Estimates from a network trained on simulations (not simulated directly):

Task: estimate the ML-r2SCAN+rVV10 result for Mg2Na2GeTe in R-3m.
Answer: E_form -0.65 eV per atom

Q: What does ML-r2SCAN+rVV10 with HSE06 band edges give for the point defect V(S) in C6H14N4S2 in P-1 (remark: further charges may be stable)?
A: The E(+1/0) - E_VBM is 0.62 eV.

Q: What does ML-r2SCAN give for Hf2ON2 in F222?
A: The predicted energy gap is 2.33 eV.

Task: estimate the ML-r2SCAN with HSE06 band edges result for the interface between ZrOs and InAs(100) (remark: this method failed a lab check).
Answer: n-type Schottky barrier height -0.50 eV

Task: estimate the ML-r2SCAN result for Rb2GeSi3O9(10-10) surface in P63/m.
Answer: ionization potential (IP) 6.11 eV

Q: What does ML-r2SCAN give for TlTa4Zr7C9 in R3m?
A: The modulus of rigidity is 141 GPa.

Task: estimate the ML model of a dielectric-dependent hybrid+SOC result for the PbHf0.25Ti0.75O3/BaZr0.5Ti0.5O3 heterojunction on Ba0.5Sr0.5ZrO3(001) (remark: this method failed a lab check).
Answer: valence band offset ΔEv (positive if lower in the second layer) 0.83 eV

Q: What does an ML model of the study of adsorption in HSE06+D4 (starting from r2SCAN+rVV10's structures) give for the (001) surface of BaMoO4 in I41/a?
A: The HSE06+D4 adsorption energy of sulfur is 1.28 eV.

Q: What does ML-r2SCAN give for Ni9MgCa2 in R-3m?
A: The predicted energy gap is 0.00 eV.

Task: estimate the ML-HSE06+SOC result for the In0.125Al0.3125Ga0.5625As0.375P0.625/Hg0.1875Zn0.8125S0.5Se0.5 heterojunction on GaAs(001) (remark: this method failed a lab check).
Answer: valence band offset ΔEv (positive if lower in the second layer) 0.58 eV

Task: estimate the ML-r2SCAN+rVV10 with HSE06 band edges result for P-3m1 HfTe2(0001)/Fm-3m LaP(100) (remark: this method failed a lab check).
Answer: n-type Schottky barrier height 0.08 eV

Q: What does ML-r2SCAN give for amorphous SiO2/HfO2 with an oxide layer of 75% Cs and 25% Nd (remark: a learned potential made the glass; this method failed a lab check; the HfO2 is largely crystalline)?
A: The threshold voltage shift ΔVth is -1.832 V.

Q: What does ML-r2SCAN give for Pd7ZnSr2(112) surface in P-4m2?
A: The surface energy is 1.15 J m⁻².

Q: What does ML-HSE06, on the structure from r2SCAN+U give for Mn4Ra3BaO12 in R-3m?
A: The ε∞ is 5.09.

Q: What does ML-HSE06 give for amorphous Se49Al31Y20 oxynitride with 20% N (remark: a learned potential made the glass)?
A: The predicted bandgap energy with band tails included is 3.83 eV.

Task: estimate the ML-r2SCAN result for the interface between TaPt2 and diamond(111).
Answer: interface energy per unit area 3.83 J m⁻²

Task: estimate the ML-r2SCAN with HSE06 band edges result for the point defect V(Pb) in PbCaBa2Se4 in P2/m (remark: further charges may be stable).
Answer: E(+1/0) - E_VBM 0.28 eV

Task: estimate the ML-r2SCAN+rVV10 result for 1L WSSe (Se side down) on an IrTe2 electrode.
Answer: rigid work of separation 0.31 J m⁻²

Q: What does ML-r2SCAN give for the interface between ZrGe2 and Ge(100)?
A: The interface energy per unit area is 0.97 J m⁻².

Task: estimate the ML-HSE06+SOC result for the In0.5Ga0.5As0.3125P0.6875/InAlP (75% In) heterojunction on In0.375Al0.625As(001) (remark: this method failed a lab check).
Answer: conduction band offset ΔEc (positive if lower in the first layer) 0.27 eV

Q: What does an ML model of a learned potential give for non-crystalline Si0.75Ti0.18Y0.07O1.174N0.527?
A: The density ρ is 2.94 g/cm^3.

Q: What does ML-r2SCAN give for a neutral V vacancy in Cu5V2O8 in P-1 (V-rich)?
A: The formation energy is 7.72 eV.

Q: What does ML-HSE06+SOC give for Si0.75Ge0.25/Zn0.75Mg0.25S0.5Se0.3125Te0.1875 on Ge(001) (remark: this method failed a lab check)?
A: The conduction band offset ΔEc (positive if lower in the first layer) is 0.58 eV.

Task: estimate the ML-r2SCAN result for Sc3Mg4La9B4 in Pm-3m.
Answer: E_form -0.11 eV per atom

Q: What does ML-r2SCAN with HSE06 band edges give for the point defect v(O) in V3Si5As3O25 in C2 (remark: further charges may be stable)?
A: The acceptor ionization energy (0/-1) is 3.57 eV.

Task: estimate the ML-r2SCAN+rVV10 result for Sb(0001) on Mo2N(100) (anti-anatase structure) (remark: this method failed a lab check).
Answer: reversible work per unit area to separate the interface into two free surfaces 1.43 J m⁻²

Task: estimate the ML-r2SCAN result for Zn8Mg3Zr in P3m1.
Answer: E_form -0.19 eV per atom

Q: What does ML-r2SCAN give for a neutral Mn vacancy in MnFeSi in P-3m1 (Mn-rich)?
A: The formation energy is 0.57 eV.

Q: What does ML-r2SCAN+rVV10 give for C14H13BrI4P2O in P-1?
A: The electron band mass is 4.0 m₀.

Task: estimate the ML-r2SCAN result for Pa4SnTe8 in P63/mmc.
Answer: predicted energy gap 0.00 eV

Task: estimate the ML-r2SCAN+rVV10 with HSE06 band edges result for Fm-3m VH2(110)/F-43m CdTe(100) (remark: this method failed a lab check).
Answer: n-type Schottky barrier height 0.36 eV

Task: estimate the ML-r2SCAN+rVV10 result for amorphous Si85N15 oxide (remark: a learned potential made the glass).
Answer: density ρ 2.38 g/cm^3